# Approximate values from a learned model for real and hypothetical materials (not simulated directly)

ML-r2SCAN with hybrid band edges predicts that a-Nb₀.₇Zr₀.₃O₂.₂/GaN (remark: a learned potential made the glass; this method failed a lab check) has an electron barrier of 0.85 eV.